TaN (110)/1L-Bi2Te3 junction / ML-r²SCAN+rVV10 / work per unit area to rigidly separate the interface: 2.73 J/m2
Ge3Si13 (P1), Ga on Ge's site / ML-DFT-HSE06 (remark: further charges may be stable) / (0/+) charge transition level above the VBM: 0.01 eV
Y5RhPd2 (P1) / ML-DFT-r2SCAN / predicted E_gap: 0.00 eV
In0.8125Ga0.1875As0.1875P0.8125–AlAs heterointerface on InP(001) / ML-HSE06 + spin-orbit coupling (remark: this method failed a lab check) / E_c(AlAs) - E_c(In0.8125Ga0.1875As0.1875P0.8125): 0.38 eV
GeSiSb2 (Cm, no. 8) / ML-DFT-r2SCAN / static dielectric constant ε_0: 11.1
Cu2VN3 (Cmc21, no. 36), (010) surface plane / ML-DFT-r2SCAN / surface formation energy: 0.99 J/m2
interface between RuY and a-ZrO2, interfacial oxygen 7 nm⁻² / ML-DFT-r2SCAN (remark: a learned potential made the glass) / unrelaxed W_ad: 3.66 J/m2
PrPd2As2 (I4/mmm, no. 139) / ML-DFT-r2SCAN / intrinsic resistivity at 300 K: 32.6 μΩ·cm
AuGa/Ge (001) interface / ML-r²SCAN with HSE06 band edges (remark: this method failed a lab check) / Schottky barrier to the conduction band: 0.67 eV
monolayer MoSSe (Se side down) on Ti2CCl2 / ML-r²SCAN+rVV10 with HSE06 band edges (remark: this method failed a lab check) / Schottky barrier to the conduction band: 1.10 eV
La0.57B0.43O1.11N0.26 glass / ML-DFT-r2SCAN (remark: a learned potential made the glass) / dielectric constant κ (static): 18.5
Y3CSe2 (Immm) / ML-DFT-PBEsol / intrinsic resistivity at 300 K: 29.4 μΩ·cm
Mn2CuAs3Au8I4 (P4mm, no. 99) / ML-r²SCAN+rVV10 (remark: without LO-TO splitting) / highest optical phonon frequency at Γ: 257 1/cm
β-Al0.75In0.5Ga0.75O3–β-Al1.5Ga0.5O3 heterointerface on β-Al1.5Ga0.5O3(001) / an ML model of a dielectric-dependent hybrid + spin-orbit coupling (remark: this method failed a lab check) / E_v(β-Al0.75In0.5Ga0.75O3) - E_v(β-Al1.5Ga0.5O3): 0.56 eV
CrSiRhSe4O (C2/m), P on Se's site, in the growth that favours it most / ML-r²SCAN with HSE06 band edges (remark: further charges may be stable) / midgap formation energy: 1.33 eV
C22H28I2N4O2PtRu2 (P-1, no. 2) / ML-r²SCAN+rVV10 / hole eff. mass: 16.6 m_e